A fitted model's guesses for known or invented materials (not first-principles results)

Ni2Al2Se3S (C2), Ni vacancy
functional: ML-HSE06 hybrid DFT
remark: further charges may be stable
ε(1−/0) − E_v: 0.49 eV

As2TeSeS (P21/m, monoclinic), S_Te
functional: ML-HSE06 hybrid DFT
remark: further charges may be stable
ε(1−/0) − E_v: 0.91 eV

zinc diphosphide (P21/c, monoclinic), Si_P
functional: ML-DD-RSH-CAM
remark: further charges may be stable
ε(1−/0) − E_v: 0.92 eV

HfGeO4 (I41/amd), Al on Ge's site
functional: ML-PBE0
remark: further charges may be stable
ε(1−/0) − E_v: 1.34 eV

BiHSe2O6 (Cc, monoclinic), Pb_Bi
functional: ML-r²SCAN+rVV10 with HSE06 band edges
remark: further charges may be stable
ε(1−/0) − E_v: 1.24 eV

In2GaAs3 (Cc, monoclinic), Hf_In
functional: ML-r²SCAN with HSE06 band edges
remark: further charges may be stable
ε(1−/0) − E_v: 1.09 eV

hafnium oxide (Pca21, orthorhombic), Nb_Hf
functional: ML-r²SCAN with HSE06 band edges
remark: further charges may be stable
ε(1−/0) − E_v: 4.23 eV

K6Na3GaSb4 (P63/mmc), Ni on Ga's site
functional: ML-HSE06 hybrid DFT
remark: further charges may be stable
ε(1−/0) − E_v: 0.68 eV

silicon disulfide (P-3m1, trigonal), N_S
functional: ML-r²SCAN+rVV10 with HSE06 band edges
remark: further charges may be stable
ε(1−/0) − E_v: 0.81 eV

Zn2CuF5 (Cmcm, orthorhombic), H_i
functional: ML-HSE06 hybrid DFT
remark: further charges may be stable
ε(1−/0) − E_v: 1.96 eV

Cu3TaTe4 (P-43m), W on Cu's site
functional: ML-r²SCAN+rVV10 with HSE06 band edges
remark: further charges may be stable
ε(1−/0) − E_v: 1.28 eV

germanium nitride (P63/m, hexagonal), Cr_Ge
functional: ML-r2SCAN meta-GGA
remark: further charges may be stable
ε(1−/0) − E_v: 3.05 eV

Rh2Ge3Se3 (R-3), N on Se's site
functional: ML-r²SCAN with HSE06 band edges
remark: further charges may be stable
ε(1−/0) − E_v: 0.03 eV

AuAgSiSe3 (I-42m, tetragonal), v_Au
functional: ML-r²SCAN with HSE06 band edges
remark: further charges may be stable
ε(1−/0) − E_v: 0.09 eV

chalcopyrite AlGaN2, N_Ga
functional: ML-r²SCAN with HSE06 band edges
remark: further charges may be stable
ε(1−/0) − E_v: 2.53 eV

CoPSe (Pbca), Fe on Co's site
functional: ML-r²SCAN+rVV10 with HSE06 band edges
remark: further charges may be stable
ε(1−/0) − E_v: 0.95 eV

SnBeAs2 (I-42d, tetragonal), vanadium substituting for Sn
functional: ML-r²SCAN+rVV10 with HSE06 band edges
remark: further charges may be stable
ε(1−/0) − E_v: 0.34 eV

NbTe2Cl2 (P-1, triclinic), H_i
functional: ML-DD-RSH-CAM
remark: further charges may be stable
ε(1−/0) − E_v: 0.98 eV

Si(SeO3)2 (Pa-3), Al on Si's site
functional: ML-r²SCAN with HSE06 band edges
remark: further charges may be stable
ε(1−/0) − E_v: 1.17 eV

SiHgGePSe3O3 (P-6, hexagonal), v_Se
functional: ML-r²SCAN+rVV10 with HSE06 band edges
remark: further charges may be stable
ε(1−/0) − E_v: 1.77 eV

Ca2SnS4 (P-4), Cr on Sn's site
functional: ML-HSE06 hybrid DFT
remark: further charges may be stable
ε(1−/0) − E_v: 1.51 eV

CdCu2GeSe2S2 (C2, monoclinic), v_Cu
functional: ML-r²SCAN with HSE06 band edges
remark: further charges may be stable
ε(1−/0) − E_v: 0.04 eV

potassium trithiostannate (P-1, triclinic), v_K
functional: ML-HSE06 hybrid DFT
remark: further charges may be stable
ε(1−/0) − E_v: 0.87 eV

Pr2(HPO3)3·H2O (P21/c, monoclinic), La_Pr
functional: ML-r²SCAN with HSE06 band edges
remark: further charges may be stable; 4f levels left out
ε(1−/0) − E_v: 6.53 eV

aluminum thiophosphate (P-42c, tetragonal), N_S
functional: ML-r²SCAN+rVV10 with HSE06 band edges
remark: further charges may be stable
ε(1−/0) − E_v: 1.23 eV

AlGaAs2 (R3m, rhombohedral), Se_As
functional: ML-r²SCAN with HSE06 band edges
remark: further charges may be stable
ε(1−/0) − E_v: 1.91 eV

ZnMo2O7 (P21), N on O's site
functional: ML-r²SCAN with HSE06 band edges
remark: further charges may be stable
ε(1−/0) − E_v: 2.07 eV

Ca4SrP8 (C2/m, monoclinic), Se_P
functional: ML-HSE06 hybrid DFT
remark: further charges may be stable
ε(1−/0) − E_v: 1.48 eV

AlZnSbTe (R3m, rhombohedral), Fe_Zn
functional: ML-r²SCAN+rVV10 with HSE06 band edges
remark: further charges may be stable
ε(1−/0) − E_v: 1.30 eV

CaSr3O4 (Cmmm, orthorhombic), N_O
functional: ML-HSE06 hybrid DFT
remark: further charges may be stable
ε(1−/0) − E_v: 2.49 eV

gamma-sodium aluminate, v_O
functional: ML-HSE06 hybrid DFT
remark: further charges may be stable
ε(1−/0) − E_v: 6.11 eV

B2H9RhO9 (P2/c, monoclinic), v_O
functional: ML-r²SCAN+rVV10 with HSE06 band edges
remark: further charges may be stable
ε(1−/0) − E_v: 3.23 eV